crystal  method  remark  result
Ga0.75In0.25As/AlP0.4375As0.5625 interface grown on InP(001)  ML-HSE06 + spin-orbit coupling  this method failed a lab check  CBO (AlAs0.5625P0.4375 relative to In0.25Ga0.75As) 0.36 eV
AlSb0.75P0.25/In0.3125Ga0.6875As0.25Sb0.75 interface grown on AlAs0.4375Sb0.5625(001)  ML-HSE06 + spin-orbit coupling  this method failed a lab check  CBO (In0.3125Ga0.6875As0.25Sb0.75 relative to AlP0.25Sb0.75) -0.38 eV